Machine-learning estimates, not calculations

[ML-estimated DFT-HSE06] hafnium zirconate (Pc), tungsten-for-hafnium substitution next to a strontium-for-hafnium substitution, ordered alloy: pairing energy for EF = Ev + Eg/2 (positive = bound) = 0.94 eV
[estimated DFT-HSE06] elemental silicon, vanadium interstitial next to a native silicon interstitial: pairing energy for neutral defects (positive = bound) = 2.46 eV
[ML-predicted DFT-HSE06] ceria (cerium(IV) oxide) (Fm-3m), yttrium-for-cerium substitution next to a copper-for-cerium substitution: pairing energy for Cu_Ce⁰ + Y_Ce⁻¹ ⇌ (Cu_Ce–Y_Ce)⁻¹ (positive = bound) = 0.7 eV
[ML-predicted DFT-HSE06] gallium(III) nitride, rhenium-for-gallium substitution next to an oxygen-for-nitrogen substitution: pairing energy for neutral defects (positive = bound) = 1.11 eV
[ML-estimated DFT-HSE06] monoclinic zirconium oxide, silicon-for-zirconium substitution next to a manganese-for-zirconium substitution: pairing energy for Mn_Zr⁺² + Si_Zr⁺¹ ⇌ (Mn_Zr–Si_Zr)⁺³ (positive = bound) = 0.24 eV
[surrogate DFT-HSE06] rutile SnO2 (P42/mnm), As on Sn's site next to Mg on Sn's site: pairing energy for p-type limit, EF = Ev (positive = bound) = 0.33 eV
[estimated DFT-HSE06] ZnTe (F-43m), Ag on Zn's site next to Al on Zn's site: pairing energy for Ag_Zn⁰ + Al_Zn⁺¹ ⇌ (Ag_Zn–Al_Zn)⁺¹ (positive = bound) = 0.14 eV
[ML-DFT-HSE06] zircon-type ZrSiO4, chlorine interstitial next to a rhenium-for-zirconium substitution: pairing energy for Re_Zr⁺² + Cl_i⁺¹ ⇌ (Re_Zr–Cl_i)⁺³ (positive = bound) = -0.44 eV